Machine-learning estimates, not calculations

Q: What does ML-estimated r2SCAN+rVV10 give for Cmcm Sr2Ta2O7(010) on Pnma YScO3(001)?
A: The work of separation is 1.42 J/m².

Task: estimate the ML-estimated r2SCAN+rVV10 result for cubic YB₆(110) with a cubic Pd₃Sn(110) overlayer.
Answer: work of separation 3.82 J/m²

Task: estimate the ML-estimated r2SCAN+rVV10 result for trigonal Ge₂Sb₂Te₅(0001) with a cubic ZnS(111)B overlayer.
Answer: work of separation 0.38 J/m²

Task: estimate the ML-estimated r2SCAN+rVV10 result for Pnma IrSi(011) on P-3m1 Ta2C(0001).
Answer: work of separation 4.51 J/m²